crystal & space group & system & method & result \\
\hline
Sn(100)/KBr(110) interface & - & - & ML-r²SCAN+rVV10 with HSE06 band edges & electron barrier 2.52 eV \\
Mn2RuBe & F-43m & Mn and Ru on each other's sites, charge: 0 & ML-DFT-r2SCAN & energy to exchange two nearby atoms -0.17 eV \\
SnSr$_{2}$RaO(113) surface & P4/mmm, tetragonal & - & ML-r²SCAN+rVV10 & surface energy 0.81 J/m2 \\
PtNi$_{3}$O(111) surface & Pm$\bar{3}$m, cubic & - & ML-RPBE & adsorption energy of H by RPBE -0.53 eV \\